* As dissolved in Co (hcp) at 850 K: ML-r2SCAN grain boundary segregation free energy -0.48 eV